Estimates, from a fitted model

Columns: ML-estimated fundamental gap [eV]; ML-estimated melting temperature [kelvin]; ML-estimated average volume per atom [Å³/atom]; ML-estimated shear modulus [gigapascals]; ML-estimated Debye characteristic temperature [K]
CuAg0.75Li0.25S2O8 is 1.8 760 12.54 17.2 307
OsRb2I6 is 1.2 720 39.5 5.4 96.6
NiSr2H6Se6 is 2.0 860 18.44 14.2 225
KCdI3 is 3.1 640 38.1 7.4 122
Al0.9Y0.1N is 5.1 2300 11.05 100 795
Cu0.97Ag0.03BiSCl2 is 1.3 800 22.0 18.7 206
P6_3mc Hg3Se4AsCl is 2.1 770 26.5 13.4 144
AgPSe3 is 1.9 710 23.7 9.3 146
Pr3Si2O7F3 is 6.4 1800 13.03 58 445
CsSbP2S6 is 2.9 810 26.4 9.5 186
Ga1.5Cu0.6Se2.4 is 1.6 1300 22.9 28.5 265
LuCsTe2 is 2.5 1600 37.8 17.7 159
CrNO3 is 2.7 910 10.99 39.3 447
Zn2KBI2O3 is 5.4 1000 24.4 12.4 193
BaLaGaTe0.4O3.6 is 3.0 1800 17.83 41.2 316
Ga5.187Cu1.222Se7.491O0.1 is 1.8 1300 23.3 26.3 257